ZrRh electrode on a-Al2O3 / ML-r2SCAN meta-GGA (remark: a learned potential made the glass) / rigid work of separation 2.92 J m⁻²
orthorhombic SrAuScS3 (Pnma) / ML-G0W0 with spin-orbit coupling / estimated Eg 1.87 eV
Mo5Si3 (110)/rhombohedral LaAlO3 (10-14) stack / ML-r2SCAN+rVV10 with HSE06 band edges (remark: this method failed a lab check) / n-type Schottky barrier 1.25 eV
AlAg electrode on a-Al2O3, with 7 O/nm² at the interface / ML-r2SCAN meta-GGA (remark: a learned potential made the glass; this method failed a lab check) / effective metal work function 4.19 eV